Surrogate-model predictions

KrF$_2$(112) [I4/mmm] with a Cr$_3$C$_2$(101) [Pnma] overlayer / estimated r²SCAN+rVV10 (remark: this method failed a lab check: work of separation) / work of interfacial separation 3.98 J/m²
Na$_2$O(111) [Fm$\bar{3}$m] with a FeF$_2$(001) [P4$_2$/mnm] overlayer / estimated r²SCAN+rVV10 / work of interfacial separation 1.43 J/m²
P-3m1 Ag2F(10-10) on P4/mcc TaTe4(100) / estimated r²SCAN+rVV10 / work of interfacial separation 0.76 J/m²
Ti$_6$Ge$_5$(110) [Ibam] with a TaSi$_2$(10$\bar{1}$1) [P6$_4$22] overlayer / estimated r²SCAN+rVV10 / work of interfacial separation 3.34 J/m²
ZrCl$_2$(0001) [R3m] with a BeS(110) [F$\bar{4}$3m] overlayer / estimated r²SCAN+rVV10 / work of interfacial separation 0.26 J/m²
NaLuS$_2$(0001) [R$\bar{3}$m] with a Nb$_2$Se$_3$(10$\bar{1}$) [P2$_1$/m] overlayer / estimated r²SCAN+rVV10 (remark: this method failed a lab check: work of separation) / work of interfacial separation 0.36 J/m²
CuBSe$_2$(110) [I$\bar{4}$2d] with a Bi$_2$Se$_3$(0001) [R$\bar{3}$m] overlayer / estimated r²SCAN+rVV10 / work of interfacial separation 0.25 J/m²
BiCuS$_2$(001) [Pnma] with a CoPt(100) [P4/mmm] overlayer / estimated r²SCAN+rVV10 (remark: this method failed a lab check: work of separation) / work of interfacial separation 2.05 J/m²
BaZnOS(110) [Cmcm] with a CdAs$_2$O$_6$(10$\bar{1}$1) [P$\bar{3}$1m] overlayer / estimated r²SCAN+rVV10 / work of interfacial separation 1.02 J/m²
ZnO(10$\bar{1}$0) [P6$_3$mc] with a FeP$_2$(010) [Pnnm] overlayer / estimated r²SCAN+rVV10 / work of interfacial separation 1.16 J/m²
Bi$_2$Ru$_2$O$_7$(110) [Fd$\bar{3}$m] with a ZrSiS(001) [P4/nmm] overlayer / estimated r²SCAN+rVV10 / work of interfacial separation 1.5 J/m²
PtTe(0001) [R$\bar{3}$m] with a Cu$_3$Al(001) [Pmmn] overlayer / estimated r²SCAN+rVV10 / work of interfacial separation 1.21 J/m²
Fm-3m Ir2P(111) on I4/m Ti5Se4(110) / estimated r²SCAN+rVV10 / work of interfacial separation 2.06 J/m²
Ca$_2$Si(001) [Pnma] with an In(101) [I4/mmm] overlayer / estimated r²SCAN+rVV10 (remark: this method failed a lab check: work of separation) / work of interfacial separation 1.3 J/m²
CaCl$_2$(110) [Pnnm] with a Rh(110) [Fm$\bar{3}$m] overlayer / estimated r²SCAN+rVV10 (remark: this method failed a lab check: work of separation) / work of interfacial separation 0.67 J/m²
Li$_2$S(111) [Fm$\bar{3}$m] with a NaTmS$_2$(0001) [R$\bar{3}$m] overlayer / estimated r²SCAN+rVV10 / work of interfacial separation 0.65 J/m²
Pm-3m PrCd(110) on Fd-3m Ge(100) / estimated r²SCAN+rVV10 (remark: this method failed a lab check: work of separation) / work of interfacial separation 2 J/m²
PtTe$_2$(0001) [P$\bar{3}$m1] with a Ti$_3$AlN(100) [Pm$\bar{3}$m] overlayer / estimated r²SCAN+rVV10 / work of interfacial separation 1.41 J/m²
NaBr(100) [Fm$\bar{3}$m] with an Y$_6$WO$_{12}$(11$\bar{2}$0) [R$\bar{3}$] overlayer / estimated r²SCAN+rVV10 / work of interfacial separation 0.69 J/m²
Pm-3m LaPd3(100) on Pmmn Cu3Sn(001) / estimated r²SCAN+rVV10 / work of interfacial separation 2.83 J/m²
AgIn$_5$Se$_8$(001) [P$\bar{4}$2m] with a Fe(110) [Im$\bar{3}$m] overlayer / estimated r²SCAN+rVV10 (remark: this method failed a lab check: work of separation) / work of interfacial separation 1.76 J/m²
Ga(100) [Cmce] with a Re(10$\bar{1}$0) [P6$_3$/mmc] overlayer / estimated r²SCAN+rVV10 / work of interfacial separation 3.48 J/m²
Im-3m Fe(110) on C2/m CuAl(001) / estimated r²SCAN+rVV10 / work of interfacial separation 3.56 J/m²
Te$_2$O$_5$(001) [P2$_1$] with a Sr$_3$P$_2$O$_8$(0001) [R$\bar{3}$m] overlayer / estimated r²SCAN+rVV10 / work of interfacial separation 0.56 J/m²
PrOBr(001) [P4/nmm] with an Ag(111) [Fm$\bar{3}$m] overlayer / estimated r²SCAN+rVV10 (remark: this method failed a lab check: work of separation) / work of interfacial separation 0.38 J/m²
Pnma Sr3SiO(100) on R3m InSe(0001) / estimated r²SCAN+rVV10 / work of interfacial separation 0.75 J/m²
P63/mmc WS2(0001) on Fm-3m Ba2MgWO6(111) / estimated r²SCAN+rVV10 / work of interfacial separation 0.47 J/m²
Ni$_5$Ge$_3$(110) [C2] with a Co(10$\bar{1}$0) [P6$_3$/mmc] overlayer / estimated r²SCAN+rVV10 / work of interfacial separation 3.41 J/m²
AgAuF$_4$(100) [I4/mcm] with a MgGeN$_2$(010) [Pna2$_1$] overlayer / estimated r²SCAN+rVV10 / work of interfacial separation 1.84 J/m²
InGaAs$_2$(112) [P$\bar{4}$m2] [zincblende (110)] with a Na(100) [Im$\bar{3}$m] overlayer / estimated r²SCAN+rVV10 (remark: this method failed a lab check: work of separation) / work of interfacial separation 1.01 J/m²
Ag$_2$O(100) [Pn$\bar{3}$m] with a BAs(110) [F$\bar{4}$3m] overlayer / estimated r²SCAN+rVV10 / work of interfacial separation 2.28 J/m²
Sm(0001) [P6$_3$/mmc] with a NiMnSb(100) [F$\bar{4}$3m] overlayer / estimated r²SCAN+rVV10 / work of interfacial separation 2.83 J/m²